# Neural-network predictions for possibly hypothetical materials

[ML-r²SCAN+U] Ba3 Cu1 O9 Os2(010) (space group C2/m, #12), from the bulk band edges: ionization energy = 4.70 eV
[ML-r²SCAN+rVV10] film of Ag(001) on Ga2O3(100) (β-gallia structure) (remark: this method failed a lab check): work of separation = 0.70 J/m²
[ML-r2SCAN meta-GGA] chalcopyrite MgSnP2, neutral phosphorus vacancy defect, P-rich limit: defect formation energy = 2.15 eV
[ML-r2SCAN meta-GGA] BaCu2SiS4 (space group I222), Cu and Ba on each other's sites, charge: 0: energy to exchange two nearby atoms = 2.83 eV
[ML-r2SCAN meta-GGA] Ag3 Se6 W1 Zr6 (space group P-3m1, #164), neutral silver vacancy defect, Ag-rich limit: defect formation energy = 0.02 eV
[ML-r²SCAN+rVV10] Pnma Ni3B(001) on Pmmm KAuO2(010) (remark: this method failed a lab check): work of separation = 0.52 J/m²
[ML-r²SCAN with HSE06 band edges] Be2 P1 Sb3 Sn2 (space group C2, #5), silicon at the phosphorus position (remark: further charges may be stable): transition level above valence band (0/-1) = 0.00 eV
[ML-r²SCAN on a learned potential's paths] ScAl2N3 (space group P63mc), Sc migration by the interstitial mechanism, charge: 2, path: the easiest: migration barrier = 1.73 eV
[ML-DFT (PBEsol)] Fe1 Ni2 Pb3(010) (space group Pnma, #62): surface energy = 0.67 J/m2
[ML-HSE06 hybrid DFT] As2 Hg3 O8 (space group P21/c, #14): electronic permittivity = 3.69
[ML-r2SCAN meta-GGA] C1 Ga2 Ti6 (space group P-62m, #189): plasma frequency = 2.83 eV
[ML-DD-r²SCANH with spin-orbit coupling] Al2 Cs3 P3 (space group P21/m, #11): predicted band gap = 2.56 eV